Estimated by a model fitted to DFT

{"formula": "Fm-3m NbN(100) on Fm-3m Co2FeAl(110)", "xc": "surrogate r2SCAN+rVV10", "work of separation [J/m²]": 2.6}
{"formula": "Nb₃Si₂(100) with a Mo₃Ga(100) overlayer", "xc": "surrogate r2SCAN+rVV10", "work of separation [J/m²]": 4.6}